Approximate values from a learned model:

Calculations on Ac2La4Zr2TiO15 (Pm) with ML-DFT-r2SCAN yield a conduction-band effective mass of 5.6 m0. Calculations on the (100) surface of Rh2Pt2CeBa4 (No. 98) with ML-DFT-r2SCAN yield a workfunction of 2.26 eV. Calculations on antisite mercury on the scandium sublattice in HgS₄Sc₂ (Fd-3m) with ML-r²SCAN with HSE06 band edges (remark: further charges may be stable) yield a (+1/0) level relative to the valence band maximum of 0.22 eV. With ML-r²SCAN+rVV10, we obtain for GaPO4 (0001) on a SnTe (100) substrate (remark: this method failed a lab check) a work of separation per unit area of 1.01 J/m^2. With ML-r²SCAN+rVV10, we obtain for 67.4HfO2-8.7Lu2O3-16.3SiO2-7.6WO3 glass (mol%) (remark: a learned potential made the glass) a formation energy relative to the pure elements of -3.46 eV per atom. With ML-DFT-r2SCAN, we obtain for Fe3Co5Pt5 (P4/mmm) a predicted bandgap energy of 0.00 eV. With ML-DFT-r2SCAN, we obtain for a W3Sn gate electrode on HfSiO4 (remark: a learned potential made the glass; this method failed a lab check) an effective metal work function of 4.57 eV. Calculations on FeMn2Sc2Se2O12 (No. 2) with ML-r²SCAN+U yield a valence-band hole effective mass of 19.3 m0.